BaNaO9TbW2 (Pmm2)
functional: ML-HSE06
remark: 4f levels left out
predicted band gap with spin-orbit coupling: 3.8 eV

Li6MnS4 (Pnma)
functional: ML-r2SCAN+U
Young's modulus: 61 GPa

film of Y2BiO2(103) [I4/mmm] on CsF(110) [Fm-3m], coincidence cell 3
functional: ML-r2SCAN+rVV10
shortest distance across: 2.2 Å

C4H8ClCuOSe (P21/c)
functional: ML-r2SCAN+rVV10 shifted to the HSE06 gap
birefringence at 589 nm: 0.09

CuMnPt6 (Fm-3m)
functional: ML-r²SCAN
spin polarisation of current: 9 %

film of HfO2(111) [Fm-3m] on ScAlN2(100) [Pmc21] [wurtzite (11-20)]
functional: ML-r2SCAN+rVV10
interface dipole: 0.7 eV

AuBa2Ga3 (Pmm2)
functional: ML-r2SCAN+rVV10
formation energy with spin-orbit coupling: -0.6 eV/atom

film of RbLaO2(10-11) [R-3m] on AgCuS(100) [Cmcm]
functional: ML-r2SCAN+rVV10
interface dipole: -2.8 eV

Ca4Mg3Y (Pbcn)
functional: ML-r²SCAN
resistivity times mean free path along worst axis: 31 ×10⁻¹⁶ Ω m²

Ti2H3AgN4 (C2)
functional: ML-r2SCAN+rVV10
bulk over shear modulus: 2.5

BaPtZn2 (Cmcm)
functional: ML-r²SCAN
plasmonic quality −ε1/ε2 at 633 nm: 0.5

(011) Ge3Mg2Ni surface (Fddd)
functional: ML-r²SCAN
tensile surface stress averaged over directions: 1.0 N/m

STe2Y6 (P21/c)
functional: ML-r²SCAN
states at Fermi level: 0.7 per eV per atom

LaAl8InN10 (Cm), interstitial S
functional: ML-r2SCAN, against HSE06's band edges
defect's deepest level, from the nearer band edge: 1.4 eV

Al3Au2BaCa3Sr3 (R32)
functional: ML-r²SCAN
transverse sound speed: 1.8 km/s

strontium magnesium tungstate (C2/m)
functional: ML-r2SCAN + spin-orbit coupling
conduction spin splitting: 0 meV

Au3Ca2Rh6 (P-62m)
functional: ML-r²SCAN
interband ε2 (0.5 eV): 84

B2Co2Hf (Imm2)
functional: ML-r²SCAN
states at Fermi level: 0.41 per eV per atom

CuFW (P-62m)
functional: ML-r²SCAN
width of hyperbolic range: 0.12 eV

BaK2O6Si2 (Amm2)
functional: ML-r²SCAN
highest longitudinal phonon frequency at gamma: 1080 cm-1

AlInZn2 (Amm2)
functional: ML-r²SCAN
resistivity times mean free path along best axis: 7 ×10⁻¹⁶ Ω m²

Ra2Nd3CdN2 (I4/m)
functional: ML-r2SCAN+rVV10
interband ε2 (0.5 eV): 38

AuBa4S3 (Pmmm)
functional: ML-r2SCAN+rVV10
elastic constant (C13): 27 GPa

Sr9ScFe15O26 (I-4)
functional: ML-PBEsol+U
highest polar longitudinal frequency: 666 cm-1

AgIn5Te4S4 (P-42m)
functional: ML-r2SCAN + spin-orbit coupling
r2SCAN gap with the coupling: 0.6 eV

EuRu2Sr2 (I4/mmm)
functional: ML-r²SCAN
lead of parallel spins over the best other order: -3 meV per magnetic atom

BrCrI2 (C2/m)
functional: ML-r2SCAN+U+rVV10 shifted to the HSE06 gap
birefringence at long wavelengths: 0.20

CuGa3Ni5 (P63/mcm)
functional: ML-r²SCAN
interband ε2 (5 eV): 10

Ni4Si2Y3 (C2/m)
functional: ML-r²SCAN
colour CIELAB (L*): 79

Al4Au3BaLa2 (P-4m2)
functional: ML-r²SCAN
reflectance (450 nm): 49 %

Al4O4Sn (Pa-3), neutral Sn monovacancy (V_Sn), Sn-rich
functional: ML-r2SCAN+rVV10
change of net moment: 0.0 μB

LaTiAl2Ga4Ge (R3m)
functional: ML-r²SCAN
least unscreened plasma energy over polarisations: 2.8 eV